compound & functional & γ$_{int}$ [J/m2] \\
\hline
film of Ti on Ga$_2$AsSb(001) & ML-DFT-r2SCAN & -0.82 \\
Pt7Cu on Si(001), with segregated P & ML-DFT-r2SCAN & -2.64 \\
Pd on CdZnTe2(001) & ML-DFT-r2SCAN & -0.08 \\
film of Zr on N-terminated diamond(110) & ML-DFT-r2SCAN & 3.01 \\
V3Rh on 4H-SiC(000-1) & ML-DFT-r2SCAN & 1.74 \\
RuSb on GaN(000-1) & ML-DFT-r2SCAN & 1.69 \\
film of ScCo on Ge(111) & ML-DFT-r2SCAN & -0.10 \\
film of YZn$_3$ on AlGaN$_2$(0001) & ML-DFT-r2SCAN & 0.68 \\